At the ML-r²SCAN+rVV10 level, 1L PtTe2 contacted by RhTe2 shows a work of separation without relaxation of 0.5 J/m2.

According to ML-r²SCAN+rVV10, 1L WSe2 contacted by NiSi2 (111) has a work of separation without relaxation of 0.4 J/m2.

At the ML-r²SCAN+rVV10 level, 1L SnS2 contacted by Y (10-10) shows a work of separation without relaxation of 8.7 J/m2.

At the ML-r²SCAN+rVV10 level, 1L SnO contacted by TaSe2 shows a work of separation without relaxation of 0.2 J/m2.

At the ML-r²SCAN+rVV10 level, 1L PtS2 contacted by HfTe2 shows a work of separation without relaxation of 0.2 J/m2.

At the ML-r²SCAN+rVV10 level, monolayer α-In2Se3 (tetrahedral In down) on Ru(11-20) shows a work of separation without relaxation of 4.9 J/m2.

At the ML-r²SCAN+rVV10 level, 1L PdSe2 contacted by ZrC (100) shows a work of separation without relaxation of 1.3 J/m2.

At the ML-r²SCAN+rVV10 level, 1L MoSSe (S side down) contacted by NiTe2 shows a work of separation without relaxation of 0.3 J/m2.